Calculated results with some random noise added

α-quartz germanium(IV) oxide, interstitial Si diffusion, charge state +4 / approximate DFT (r2SCAN) (remark: The lowest form's or the saddle's largest moves, in the smaller cell and then in HSE06, add up to over 0.8 Å, so HSE06's value is less sure) / migration barrier (along [0 0 1]) 1.38 eV
bixbyite scandium sesquioxide, interstitial C diffusion, charge state +4 / approximate DFT (r2SCAN) / migration barrier (in all three dimensions) 1.72 eV
Y2O3 (Ia-3), F migration by the interstitial mechanism, bixbyite, charge -1 / approximate hybrid DFT (HSE06) / migration barrier (in all three dimensions) 1.95 eV
TiO2 (I41/amd), Sb migration by the interstitial mechanism, anatase, charge +5 / approximate DFT (r2SCAN) (remark: In r2SCAN a form with the displaced host atom further from the guest, or the host further rearranged, lies up to 0.4 eV below the lowest compact form) / migration barrier (in all three dimensions) 2.52 eV
rhombohedral yttrium oxide fluoride, interstitial Be diffusion, charge state +2 / approximate DFT (r2SCAN) / migration barrier (within the (0 0 1) plane) 1.02 eV
gallium mononitride, interstitial Co diffusion, charge state +2, unpaired electrons: 3 / approximate DFT (r2SCAN) / migration barrier (within the (0 0 1) plane) 1.23 eV
β-trisilicon tetranitride, interstitial H diffusion, charge state +1 / approximate DFT (r2SCAN) / migration barrier (along [0 0 1]) 1.2 eV
aluminium nitride, interstitial Mg diffusion, charge state +2 / approximate DFT (r2SCAN) / migration barrier (within the (0 0 1) plane) 1.66 eV
fluorite-type calcium difluoride, Ti–vacancy pair moving on the Ca sublattice, charge state 0 / approximate DFT (r2SCAN) / migration barrier (in all three dimensions) 1.67 eV
elemental rhodium, Pt–vacancy pair moving on the Rh sublattice / approximate DFT (r2SCAN) / migration barrier (in all three dimensions) 1.76 eV
hexagonal lanthanum sesquioxide, interstitial P diffusion, charge state -1 / approximate DFT (r2SCAN) / migration barrier (within the (0 0 1) plane) 1.21 eV
Al2O3 (R-3c), C migration by the vacancy mechanism, corundum, on O's site, paired with a vacancy of O, charge -2 / approximate hybrid DFT (HSE06) (remark: At the highest saddle the closed shell isn't the lowest electronic state) / migration barrier (in all three dimensions) 5.44 eV
germanium, interstitial W diffusion, charge state 0 / approximate DFT (r2SCAN) (remark: At the highest saddle the closed shell isn't the lowest electronic state; If the spin changes on the way, to 2 unpaired electrons, the barrier in r2SCAN in the smaller cell could be as low as 0.76 eV; If the spin changes on the way, to 4 unpaired electrons, the barrier in r2SCAN in the smaller cell could be as low as 0.84 eV) / migration barrier (in all three dimensions) 1.07 eV
W (Im-3m), Au migration by the vacancy mechanism, bcc, on W's site, paired with a vacancy of W / approximate DFT (r2SCAN) / migration barrier (in all three dimensions) 1.45 eV
zinc-blende ZnS, Se–vacancy pair moving on the S sublattice, charge state 0 / approximate DFT (r2SCAN) (remark: The r2SCAN search in 64 sites also met a path whose top is at only about 2.9 eV; The lowest form's or the saddle's largest moves, in the smaller cell and then in HSE06, add up to over 0.8 Å, so HSE06's value is less sure) / migration barrier (in all three dimensions) 3.28 eV
zinc-blende boron nitride, interstitial S diffusion, charge state +2, unpaired electrons: 2 / approximate DFT (r2SCAN) (remark: If the spin changes on the way, to 0 unpaired electrons, the barrier in r2SCAN could be as low as 4.10 eV; If the spin changes on the way, to 0 unpaired electrons, the barrier in HSE06 could be as low as 4.08 eV) / migration barrier (in all three dimensions) 4.69 eV
cuprite red copper oxide, interstitial Ge diffusion, charge state +2 / approximate DFT (r2SCAN) / migration barrier (in all three dimensions) 0.14 eV
LaAlO3 (R-3c), Cr migration by the interstitial mechanism, rhombohedral, charge +2, unpaired electrons: 4 / approximate hybrid DFT (HSE06) / migration barrier (in all three dimensions) 2.45 eV
zinc monoselenide, interstitial Sb diffusion, charge state +3 / approximate hybrid DFT (HSE06) / migration barrier (in all three dimensions) 0.09 eV
zircon-type hafnium(IV) silicate, interstitial B diffusion, charge state -1 / approximate DFT (r2SCAN) / migration barrier (along [0 1 0]) 0.83 eV
AlAs (F-43m), Ca migration by the vacancy mechanism, zinc-blende, on Al's site, paired with a vacancy of Al, charge -4 / approximate DFT (r2SCAN) (remark: The guest and the vacancy have formal charges of one sign, so they may repel, and be kept together only by the definition; In r2SCAN a form with the empty site further from the guest, or the host further rearranged, lies up to 0.1 eV below the lowest compact form; The r2SCAN search in 216 sites also met a path whose top is at only about 1.5 eV) / migration barrier (in all three dimensions) 1.74 eV
ordered zinc-blende InGaAs2, interstitial Ru diffusion, charge state +2 / approximate hybrid DFT (HSE06) (remark: At the highest saddle the closed shell isn't the lowest electronic state; If the spin changes on the way, to 2 unpaired electrons, the barrier in r2SCAN could be as low as 0.74 eV; If the spin changes on the way, to 2 unpaired electrons, the barrier in HSE06 could be as low as 0.81 eV) / migration barrier (within the (0 0 1) plane) 0.51 eV
Si2N2O (Cmc21), Cu migration by the interstitial mechanism, orthorhombic, charge +1 / approximate hybrid DFT (HSE06) / migration barrier (along [0 0 1]) 0.05 eV
tetragonal tin(II) oxide, interstitial Mn diffusion, charge state +2, unpaired electrons: 5 / approximate hybrid DFT (HSE06) / migration barrier (within the (0 0 1) plane) 0.88 eV